## ordered InSe0.5S0.5 in R3m, rhombohedral, In_Se + Se_In antisite pair, charge: 0
ML-r²SCAN+rVV10 results
formation energy of a close antisite pair: 3.04 eV

## Pd5AlSe in P4/mmm, tetragonal, Al_Pd + Pd_Al antisite pair, charge: 0
ML-DFT-r2SCAN results
formation energy of a close antisite pair: 1.57 eV

## AgBiU4O14 in I4, tetragonal, Ag_Bi + Bi_Ag antisite pair, charge: 0
ML-DFT-r2SCAN results
formation energy of a close antisite pair: 0.13 eV

## CeHf3O8 in P1, triclinic, Ce_Hf + Hf_Ce antisite pair, charge: 0
ML-DFT-r2SCAN results
formation energy of a close antisite pair: -0.06 eV

## GaAl3Te6 in P1, Ga and Te on each other's sites, charge: 0
ML-DFT-r2SCAN results
formation energy of a close antisite pair: 3.25 eV

## ScAl in Cmcm, Al and Sc on each other's sites, charge: 0
ML-DFT-r2SCAN results
formation energy of a close antisite pair: 2.37 eV

## RaAg2O4 in I41/a, tetragonal, Ag_Ra + Ra_Ag antisite pair, charge: 0
ML-DFT-r2SCAN results
formation energy of a close antisite pair: 3.96 eV

## Ca3Ga2N4 in C2/c, monoclinic, Ga_Ca + Ca_Ga antisite pair, charge: 0
ML-DFT-r2SCAN results
formation energy of a close antisite pair: 3.60 eV

## ScMgHf2N in P4/mmm, tetragonal, Sc_Hf + Hf_Sc antisite pair, charge: 0
ML-DFT-r2SCAN results
formation energy of a close antisite pair: 0.26 eV

## VIr in Cmmm, orthorhombic, Ir–V antisite pair, charge: 0
ML-DFT-r2SCAN results
formation energy of a close antisite pair: 1.95 eV

## Ba3SiTe in Imma, orthorhombic, Ba_Si + Si_Ba antisite pair, charge: 0
ML-DFT-r2SCAN results
formation energy of a close antisite pair: 4.08 eV

## PrCo8P5 in I-4m2, tetragonal, P_Pr + Pr_P antisite pair, charge: 0
ML-r²SCAN+rVV10 results
formation energy of a close antisite pair: 5.25 eV